crystal	symmetry	case	method	remark	result
hexagonal InN3Zn3	#194	(10-10)-oriented surface	ML-RPBE	-	DFT-RPBE adsorption energy E_ads of N 1.67 eV
Cr(110) on W5Si3(101) (W5Si3 structure)	-	-	ML-r2SCAN+rVV10	this method failed a lab check	ideal work of separation 4.40 J m⁻²
In0.625Ga0.375As0.125P0.875/Al0.1875In0.8125P heterojunction (substrate: In0.75Al0.25As(001))	-	-	ML-HSE06 + SOC	this method failed a lab check	conduction band offset of In0.8125Al0.1875P with respect to In0.625Ga0.375As0.125P0.875 0.24 eV
GaSb/In0.8125Al0.1875As0.5Sb0.5 heterojunction (substrate: In0.25Al0.75As(001))	-	-	ML-HSE06 + SOC	this method failed a lab check	conduction band offset of In0.8125Al0.1875As0.5Sb0.5 with respect to GaSb -0.43 eV
β-Ga0.75Al1.25O3/β-Al1.5In0.25Ga0.25O3 heterojunction (substrate: β-Al0.25In0.25Ga1.5O3(010))	-	-	an ML model of a dielectric-dependent hybrid + SOC	this method failed a lab check	valence band offset of β-Al1.25Ga0.75O3 with respect to β-Al1.5In0.25Ga0.25O3 0.14 eV
cubic CrMoPt14	#225	-	ML-r2SCAN	without LO-TO splitting	highest phonon wavenumber at q = 0 (without LO–TO splitting) 220 cm^-1
monoclinic Cs2In4MoPt2Se14	#14	(010)-oriented surface, from the bulk band edges	ML-r2SCAN+rVV10	-	ionization potential 4.90 eV
orthorhombic ordered K0.5Rb0.5VF6	#29	-	ML-r2SCAN+rVV10	without LO-TO splitting	highest phonon wavenumber at q = 0 (without LO–TO splitting) 761 cm^-1